Machine-learning estimates, not calculations

With ML-estimated r2SCAN+rVV10, we obtain for P63/mmc Ti2AlN(0001) on P4/mbm V3B2(110) a work of interfacial separation of 5.6 J/m².

With ML-estimated r2SCAN+rVV10, we obtain for YAg (110) (Pm-3m)/InPO4 (011) (Cmcm) (remark: this method failed a lab check: work of separation) a work of interfacial separation of 2.5 J/m².

With ML-estimated r2SCAN+rVV10, we obtain for Ru5Si3 (010) (Pbam)/PbTiO3 (100) (P4mm) (remark: this method failed a lab check: work of separation) a work of interfacial separation of 1.8 J/m².

Calculations on Na (110) on top of InTaO4 (−111) (wolframite type) with ML-estimated r2SCAN+rVV10 (remark: this method failed a lab check: a work of adhesion's change between two substrates) yield a work of separation (WoS) of 1.5 J/m².

With ML-estimated r2SCAN+rVV10, we obtain for NbGa3 (001) (I4/mmm)/Co2MnSi (110) (Fm-3m) a work of interfacial separation of 3.6 J/m².

With ML-estimated r2SCAN+rVV10, we obtain for Pm-3m CoAl(100) on P-3m1 Sc2C(0001) a work of interfacial separation of 4.4 J/m².

Calculations on P6/mmm BaAg5(11-21) on Pmn21 WTe2(001) with ML-estimated r2SCAN+rVV10 yield a work of interfacial separation of 0.8 J/m².

Calculations on Pbca HfO2(010) on P4/nmm BiOF(001) with ML-estimated r2SCAN+rVV10 yield a work of interfacial separation of 2 J/m².

Calculations on LuNiSb (100) (F-43m)/CuGaO2 (01-12) (R-3m) with ML-estimated r2SCAN+rVV10 yield a work of interfacial separation of 1.4 J/m².

Calculations on Mo2N (001) (I41/amd)/ZrH2 (101) (I4/mmm) with ML-estimated r2SCAN+rVV10 yield a work of interfacial separation of 2.9 J/m².

With ML-estimated r2SCAN+rVV10, we obtain for P63/mcm Ti5Si3(0001) on Pm-3n Nb3Au(111) a work of interfacial separation of 4.6 J/m².

Calculations on Mo2B (001) (I4/mcm)/Ta (110) (Im-3m) with ML-estimated r2SCAN+rVV10 yield a work of interfacial separation of 5.7 J/m².

Calculations on C2/m TaSb2(10-1) on I41md TaP(001) with ML-estimated r2SCAN+rVV10 yield a work of interfacial separation of 2.7 J/m².

Calculations on VB2 (10-11) (P6/mmm)/Hf3Al3C5 (0001) (P63/mmc) with ML-estimated r2SCAN+rVV10 yield a work of interfacial separation of 2.7 J/m².

With ML-estimated r2SCAN+rVV10, we obtain for YGe (001) (Cmcm)/Y2C (0001) (R-3m) a work of interfacial separation of 1.7 J/m².

With ML-estimated r2SCAN+rVV10, we obtain for TmMg (110) (Pm-3m)/PrCd (111) (Pm-3m) a work of interfacial separation of 1.9 J/m².

With ML-estimated r2SCAN+rVV10, we obtain for Ru7B3 (10-10) (P63mc)/Na2HgO2 (001) (I4/mmm) (remark: this method failed a lab check: work of separation) a work of interfacial separation of 1 J/m².

Calculations on Ir2P (100) (Fm-3m)/HfSi (001) (Pnma) with ML-estimated r2SCAN+rVV10 yield a work of interfacial separation of 5.1 J/m².

Calculations on Sr3Ti2O7 (001) (I4/mmm)/AgBr (110) (Fm-3m) with ML-estimated r2SCAN+rVV10 yield a work of interfacial separation of 0.8 J/m².

Calculations on Ni3P (100) (I-4)/Ta2Ni (211) (I4/mcm) with ML-estimated r2SCAN+rVV10 yield a work of interfacial separation of 5.2 J/m².

With ML-estimated r2SCAN+rVV10, we obtain for P63/mmc Sr(0001) on P21/c TaON(100) (remark: this method failed a lab check: work of separation) a work of interfacial separation of 1.8 J/m².

With ML-estimated r2SCAN+rVV10, we obtain for Nb4AlC3 (0001) (P63/mmc)/SrAg5 (0001) (P6/mmm) a work of interfacial separation of 2.8 J/m².

With ML-estimated r2SCAN+rVV10, we obtain for Sn (101) (I41/amd)/CaF2 (111) (Fm-3m) (remark: this method failed a lab check: work of separation) a work of interfacial separation of 0.3 J/m².

With ML-estimated r2SCAN+rVV10, we obtain for Ti3AlC2 (0001) (P63/mmc)/HfMo2 (100) (Fd-3m) a work of interfacial separation of 4.2 J/m².

Calculations on CdS (110) (F-43m)/Bi2O2Te (103) (I4/mmm) with ML-estimated r2SCAN+rVV10 yield a work of interfacial separation of 0.6 J/m².

With ML-estimated r2SCAN+rVV10, we obtain for NbN (100) (Fm-3m)/Mo3Al2C (100) (P4132) a work of interfacial separation of 3.7 J/m².

With ML-estimated r2SCAN+rVV10, we obtain for CoSi2 (111) (Fm-3m)/Hf3Si2 (110) (P4/mbm) a work of interfacial separation of 4.4 J/m².

With ML-estimated r2SCAN+rVV10, we obtain for Pm-3m BaMoO3(100) on P63/mmc Co(10-10) a work of interfacial separation of 2.6 J/m².

Calculations on Cu3Au (111) on top of O-terminated PdCoO2 (0001) (delafossite type) with ML-estimated r2SCAN+rVV10 (remark: this method has passed no lab check, and failed one on pairs that react) yield a work of separation (WoS) of 2.5 J/m².

With ML-estimated r2SCAN+rVV10, we obtain for NiGe (101) (Pnma)/YCu5 (10-10) (P6/mmm) a work of interfacial separation of 2.9 J/m².

Calculations on Zr5Al3C (10-10) (P63/mcm)/AgAlSe2 (110) (I-42d) with ML-estimated r2SCAN+rVV10 (remark: this method failed a lab check: work of separation) yield a work of interfacial separation of 1.8 J/m².

Calculations on RbLuO2 (10-14) (R-3m)/GeTe (11-20) (R3m) with ML-estimated r2SCAN+rVV10 yield a work of interfacial separation of 0.5 J/m².